A fitted model's guesses for known or invented materials (not simulated directly):

an ML model of the study of adsorption in HSE06+D4 (starting from r2SCAN+rVV10's structures) run on (001) Sr₃In₂O₅F₂ surface in I4/mmm, No. 139 finished: energy of adsorption of CO from the D4-corrected HSE06 hybrid functional = -0.35 eV
ML-r2SCAN+D3 run on a-GeSbTe (atomic ratio Ge:Sb:Te = 23:12:65) (remark: a learned potential made the glass) finished: estimated band gap (tail states excluded) = 0.92 eV
ML-r2SCAN run on lanthanum platinum germanide (La₃PtGe₃) in C2/m, No. 12 finished: ω_p = 1.83 eV
ML-r2SCAN+rVV10 with HSE06 band edges run on Mg(0001)/quartz-structured SiO₂(0001) interface finished: E_c − E_F at the interface = 1.93 eV
ML-r2SCAN run on bcc V, dilute-limit Ta incorporation finished: impurity solution energy relative to its pure element = 0.11 eV
an ML model of a dielectric-dependent hybrid + spin-orbit coupling run on NaSbO₃/KSb₀.₇₅Nb₀.₂₅O₃ heterojunction, (001) orientation, at the in-plane lattice constant of SrTiO₃ (remark: this method failed a lab check) finished: hole barrier from NaSbO₃ into KNb₀.₂₅Sb₀.₇₅O₃ = -0.28 eV
ML-r2SCAN run on Te in Fm3̄m, No. 225, dilute-limit La incorporation finished: impurity solution energy relative to its pure element = -3.49 eV
ML-r2SCAN+rVV10 with HSE06 band edges run on SiTe₂ in P2₁/c, No. 14, silicon-site manganese, in the growth that favours it most (remark: further charges may be stable) finished: formation energy with the Fermi level at midgap = 0.86 eV
ML-r2SCAN run on CaAg10In2 in Fmmm finished: estimated band gap E_g = 0.00 eV
ML-r2SCAN run on Zn₆AsRhAu₈ in Pnma, No. 62, pair of As_Rh and Rh_As antisite defects, charge: 0 finished: swap energy ΔE_swap for two nearby atoms = 1.24 eV
ML-r2SCAN+rVV10 run on TaNb₂ISe in bilayer form (remark: this method failed a lab check) finished: interfacial work of separation = 0.404 J m⁻²
ML-r2SCAN run on calcium silver fluoride (CaAg₂F₈) in I422, No. 97, (112) slab finished: surface energy = 0.36 J m⁻²
ML-r2SCAN run on Pb3Sc on amorphous Al2O3 with 7 O/nm² between them (remark: a learned potential made the glass; this method failed a lab check) finished: effective workfunction Φ_eff = 4.64 eV
ML-r2SCAN+rVV10 with HSE06 band edges run on Fm3̄m NbC(100)/Fddd Ag₂SeO₄(001) (remark: this method failed a lab check) finished: E_c − E_F at the interface = 0.25 eV
ML-HSE06 run on calcium silicide (Ca₂Si) in Pnma, No. 62, silicon-site phosphorus (remark: further charges may be stable) finished: transition level ε(+1/0) measured from the VBM = 0.69 eV
an ML model of a dielectric-dependent hybrid + spin-orbit coupling run on SrSnO3/SrZr0.5Sn0.5O3 on BaTiO3(001) (remark: this method failed a lab check) finished: electron barrier from SrSnO₃ into SrZr₀.₅Sn₀.₅O₃ = 2.42 eV